Values estimated by a neural network for materials that may not exist (not first-principles results):

* bilayer TaRuS₄: ML-r²SCAN+rVV10 (remark: this method failed a lab check) work of separation 0.364 J/m²